Values estimated by a neural network for known or invented materials

PdZrO4 [Cmmm]; ML-HSEsol; formation energy: -1.9 eV/atom